These calculated values have been blurred a little, so none is exact

| formula | symmetry | case | theory | result |
|---|---|---|---|---|
| Co | P63/mmc | W migration by the vacancy mechanism, hcp, on Co's site, paired with a vacancy of Co | approximate r2SCAN | migration barrier (in all three dimensions) 0.49 eV |
| wurtzite ZnO | P63mc | Fe hopping between interstitial positions, +2 charge state, unpaired electrons: 4 | approximate r2SCAN | migration barrier (within the (0 0 1) plane) 0.53 eV |